Properties predicted by machine learning for real and hypothetical materials (not calculations).

| Compound | Space group | Theory | mh* [m_0] |
|---|---|---|---|
| NaMnCl4 | Cmmm | ML-r2SCAN+rVV10 | 2.8 |